In place of calculations or measurements, all entries below give a machine-learned model's estimate of what the named method would yield. Some random noise has been added.

We report the surrogate HSE06 binding energy for substitutional Al on the Si site in the first coordination shell of Co substituting for Si in Si (Fd-3m) (remark: all defects neutral) as 0.1 eV.
The interface segregation energy (lowest-energy interface site minus semiconductor bulk site) obtained with surrogate r2SCAN for P occupying one Ge site at the junction of alpha-FeSi2 and Ge(001) (remark: an idealized interface) is -1.4 eV.
In surrogate r2SCAN, the relaxed separation work (lower of the values for leaving the impurity on the film or on the substrate) associated with Ti-ended Mn5Si3-type Ti5Si3(0001) covered first with an amount of S equivalent to 1.12 ML and then with Sn(100) (remark: not checked against measurements) is about 0.3 J/m2.
System: a layer of Sn(100) on a substrate of CuAl2-type Ni2B(101) with a sheet density of 7.5e14 N atoms per cm² sandwiched between them (remark: this method has passed no lab check, and failed one on pairs that react); functional: surrogate r2SCAN+rVV10; work of separation after relaxation: about 1.2 J/m².
This section concerns the nearest-neighbour configuration of the N_O substitutional defect and Sb occupying one O site in SiO2 (P3221), whose pair dissociation energy (energy needed to split the neutral pair into isolated neutral defects) in surrogate HSE06 is 1.6 eV.
For the segregation energy (best interface site versus semiconductor bulk, negative values favour pile-up) of the CuAl/Si(110) interface with one W atom in an interstitial position (remark: an idealized interface), surrogate r2SCAN yields -2.26 eV.
For a system consisting of the CuAu(101)/B-ended aluminium diboride-type NbB2(0001) interface with an amount of H equivalent to 1/3 ML (remark: this method has passed no lab check, and failed one on pairs that react), the surrogate r2SCAN+rVV10 work of separation is about 1.43 J/m².
We consider O at an interstitial site bound to a vacant site bordered by four As in substitutional positions in Ge (Fd-3m), for which the surrogate HSE06 interstitial trapping energy (energy before capture minus energy after, neutral charge states throughout) is 0.5 eV.
Property: binding energy (energy released when two neutral defects form a neutral pair); system: CeO2 containing Pt substituting for Ce and the In-on-Ce substitution as nearest neighbours; surrogate HSE06 value: about 0.2 eV.
Result for an interstitial W atom and Zr at an interstitial site on neighbouring sites in InGaZnO4 (P2/m), surrogate HSE06 level, binding energy (drop in energy from two distant neutral defects to one neutral pair): -0.1 eV.
The table lists the surrogate HSE06 neutral complex binding energy for the nearest-neighbour pair of one Cd atom in place of a host Mo atom and the Li_Mo substitutional defect in monolayer MoSe2 as 1.0 eV.
The surrogate HSE06 data give the neutral-state binding energy for an extra Ti atom between lattice sites as a nearest neighbour of Sb on the O sublattice in SnO as about 0.46 eV.
Turning to the first-neighbour pair formed by one Mg atom in place of a host Si atom and an interstitial F atom in SiGe, the surrogate HSE06 binding energy (cost of moving the two defects far apart, all species neutral) amounts to 1.3 eV.
For the nearest-neighbour configuration of one Cu atom in an interstitial position and Li at an interstitial site in rock-salt MgO (remark: all defects neutral), the pairwise binding energy expected from surrogate HSE06 is 1.0 eV.
